Machine-learning estimates for materials that may not exist (not calculations)

Calculations on Sr2MnIn2O6 (Ima2) with an ML model of a calculation of effective masses (r2SCAN on HSE06's structure, without spin-orbit coupling) yield an average effective mass of holes of 1.91 m0.
Calculations on CsAgZrTe3 (Cmcm) with ML-r2SCAN+rVV10 yield a heat of formation of -0.96 eV atom⁻¹.
Calculations on the V_Se⁰ defect in Ga₇AgPdSe₈S₄ (Cmm2) (Se-rich conditions) with ML-r2SCAN+rVV10 yield a defect formation energy of 1.71 eV.
With ML-r2SCAN meta-GGA, we obtain for amorphous SiO2/HfO2 with an oxide layer of 75% Ac and 25% Po (remark: a learned potential made the glass; this method failed a lab check; the HfO2 is largely crystalline) a threshold-voltage change (ΔV_TH) of -0.877 V.
Calculations on K₂MgZnP₂ (Ibam) with ML-r2SCAN meta-GGA (remark: without LO-TO splitting) yield a highest Γ-point phonon frequency of 332 cm⁻¹.
With ML-r2SCAN meta-GGA, we obtain for K₃Na₃Pa₂Pb₄O₁₂ (Cc) a m_h* of 2.13 m0.
Calculations on S16H11ClN2O4 (P-1) with ML-r2SCAN+rVV10 yield a heat of formation of -0.31 eV atom⁻¹.
Calculations on the ZrIr₂/Ge(001) metal-semiconductor junction with ML-r2SCAN with HSE06 band edges (remark: this method failed a lab check) yield a Schottky barrier to the conduction band of 0.43 eV.
Calculations on the (110) surface plane of BaNi₂P₂ (I4/mmm) with ML-r2SCAN meta-GGA yield a surface energy of 0.76 J/m².
Calculations on the (100) surface plane of Y₉B₂SnBiAs₅ (Cm) with ML-RPBE yield a DFT-RPBE OH adsorption energy of -1.38 eV.
With ML-r2SCAN meta-GGA, we obtain for amorphous Si86Sr14 oxide (remark: a learned potential made the glass) an energy of formation (E_form) of -2.97 eV atom⁻¹.
With ML-r2SCAN meta-GGA, we obtain for Hf and Zr on each other's sites in HfZrAu2 (P4mm) (charge: 0) an antisite pair formation energy (nearby sites) of 0.02 eV.
With ML-r2SCAN meta-GGA, we obtain for a-ZrO₂ covered by Ca₃V (remark: a learned potential made the glass) an unrelaxed interfacial separation energy per unit area of 3.55 J/m².
With ML-r2SCAN+rVV10, we obtain for non-crystalline Sb₅₆Te₂₈Se₁₆ (remark: a learned potential made the glass) a Young's modulus of 24.0 GPa.
Calculations on interstitial O in CaAlBPbO6 (R-3) with ML-HSE06 hybrid DFT (remark: further charges may be stable) yield a (+1/0) CTL above the VBM of 1.20 eV.
Calculations on the junction between InAsP (P fraction 0.75) and InSb, (110) orientation, at the in-plane lattice constant of GaP with ML-HSE06 + SOC (remark: this method failed a lab check) yield a conduction band offset E_c(InSb) − E_c(InAs₀.₂₅P₀.₇₅) of -0.22 eV.
With ML-r2SCAN+rVV10, we obtain for non-crystalline Se₉₁Sb₅Nb₄ (remark: a learned potential made the glass) a Young's modulus of 13.2 GPa.
Calculations on the (021) surface plane of Pt₃BiO₂ (Cmcm) with ML-DFT (PBEsol) yield a surface energy of 0.71 J/m².
Calculations on a Nb₃Al₂C(100)/NaI(100) Schottky contact with ML-r2SCAN+rVV10 with HSE06 band edges (remark: this method failed a lab check) yield a Schottky barrier to the conduction band of 1.30 eV.
Calculations on the (111) surface plane of Na₂As₃ (Fmmm) (from the bulk band edges) with ML-HSE06 hybrid DFT yield an ionization energy of 3.68 eV.
Calculations on CsNaB2Br8 (P-3) with ML-r2SCAN+rVV10 yield a predicted band-gap energy of 5.33 eV.
With ML-r2SCAN with HSE06 band edges, we obtain for the Cr_Sr defect in Ba₂SrO₃ (Immm) (remark: further charges may be stable) a (0/−1) CTL above the VBM of 3.32 eV.
Calculations on Hf₁₈RuN₇ (I4/mmm) with ML-r2SCAN meta-GGA yield a room-temperature resistivity of 73 micro-ohm cm.
With ML-HSE06 + SOC, we obtain for the junction between GaAs and InGaP (In fraction 0.5625), (001) orientation, at the in-plane lattice constant of Ge (remark: this method failed a lab check) a conduction band offset E_c(In₀.₅₆₂₅Ga₀.₄₃₇₅P) − E_c(GaAs) of 0.12 eV.